These calculated values have been blurred a little, so none is exact

With approximate hybrid DFT (HSE06), we obtain for a pair made of a Be-for-Ga substitution and a N-for-O substitution in monoclinic Ga2O3 (remark: Be_Ga–N_O(+4) has rearranged away from the named sites; Be_Ga–N_O(+4) may not be converged; the host may rearrange around Be_Ga–N_O(+3); the host may rearrange around Be_Ga–N_O(+4)) an E(4+/3+) - E_VBM of 1.4 eV. Calculations on a pair made of a Nb-for-Hf substitution and an Y-for-Hf substitution in monoclinic HfO2 (P2_1/c) with approximate hybrid DFT (HSE06) yield an association energy for Nb_{Hf}^{+} + Y_{Hf}^{0} → (Nb_{Hf}-Y_{Hf})^{+} (energy released on pairing) of -0.16 eV. Calculations on a pair made of a Ca-for-Al substitution and a Sc-for-Al substitution in aluminum nitride AlN with approximate hybrid DFT (HSE06) yield an E(0/-) - E_VBM of 1.25 eV. Calculations on Nb on Mo's site next to a vacancy of Mo in 2H-MoS2 (P63/mmc) with approximate hybrid DFT (HSE06) yield an association energy for Fermi energy at the valence band edge (energy released on pairing) of 0.57 eV.